1. triclinic C14H8Sb2O6Mo (space group P-1): ML-r2SCAN+rVV10 ΔHf -0.3 eV per atom
2. Zn2Sc2S5 (space group I-4m2): ML-r²SCAN ΔHf -1.6 eV per atom
3. hexagonal Ir3Ru12Sc10Y5 (space group P63/mmc): ML-r²SCAN ΔHf -0.6 eV per atom
4. orthorhombic CCe3N6 (space group Cmc21): ML-r²SCAN ΔHf -1.2 eV per atom
5. monoclinic BaHf6In5MoPt3 (space group C2/m): ML-r²SCAN ΔHf -0.6 eV per atom
6. tetragonal As2GeIn4Te (space group I-42m): ML-r²SCAN ΔHf -0.3 eV per atom
7. monoclinic Al2CrInSe6 (space group C2/c): ML-r²SCAN ΔHf -0.9 eV per atom
8. monoclinic CoGa15O24 (space group C2): ML-HSE ΔHf -1.9 eV per atom